# Output of a DFT surrogate for real and hypothetical materials

Zn2V4O9 (P-421m) by ML-DFT (r2SCAN) -> electronic permittivity by r2SCAN 7.34
Ni(VO)2(SO4)2·4H2O (I4/m, no. 87) by ML-hybrid DFT (HSE06) -> electronic permittivity 2.83